A fitted model's guesses (not simulated directly):

According to ML-r²SCAN, SrSc2Se3 (Immm, #71) has a formation energy of -1.90 eV/atom. According to ML-r²SCAN, Mg6Ag3Cd (P2_1/m, #11) has a formation energy of -0.13 eV/atom.